Approximate values from a learned model for possibly hypothetical materials (not simulated directly):

[ML-DFT-PBEsol] HfCuMg2 (space group P4/nmm), (113) surface: surface energy σ = 1.38 J m-2
[ML-DFT (r2SCAN)] Ac2LaTa2Fe4N3O15 (space group Pna21), (010) surface: surface energy σ = 1.05 J m-2
[ML-r2SCAN+rVV10] AcAgAs2 (space group Imm2), (141) surface: surface energy σ = 0.96 J m-2
[ML-r2SCAN+rVV10] In2 Pt1 Te5 (space group R3̄m), (202̄5) slab: surface energy σ = 0.40 J m-2
[ML-DFT (r2SCAN)] Al1 In2 Sb3 (space group I4̄m2), (001) slab: surface energy σ = 0.59 J m-2
[ML-DFT (r2SCAN)] C2 S1 Sc2 (space group P6̄m2), (112̄3) slab: surface energy σ = 1.08 J m-2
[ML-DFT (r2SCAN)] WO3 (space group P-3m1), (01-13) surface: surface energy σ = 0.44 J m-2
[ML-DFT (r2SCAN)] Hg1 La1 O1 Se1 (space group Cmme), (010) slab: surface energy σ = 0.42 J m-2
[ML-DFT (r2SCAN)] Al4 Pd2 Y5 (space group Pbam), (100) slab: surface energy σ = 1.33 J m-2
[ML-DFT (r2SCAN)] Hf5 In1 La3 Mn9 Pt3 (space group P1), (102̄) slab: surface energy σ = 1.52 J m-2
[ML-r2SCAN+rVV10] Ge4TeS3 (space group P-1), (1-12) surface: surface energy σ = 0.30 J m-2
[ML-DFT (r2SCAN)] Al2 Ca5 In1 (space group I4/mcm), (112) slab: surface energy σ = 0.68 J m-2